A fitted model's guesses for materials that may not exist (not simulated directly):

Crystal; Symmetry; Case; Theory; Remark; (0/+1) thermodynamic transition level above the valence band edge [eV]
As4 Ge1 Mg2 Si1; I-4; Ge-on-Mg antisite (Ge_Mg); ML-r2SCAN+rVV10 with HSE06 band edges; further charges may be stable; 1.1
Hf3 O8 Si1; P-1; O-site vacancy (V_O); ML-HSE06; further charges may be stable; 4.3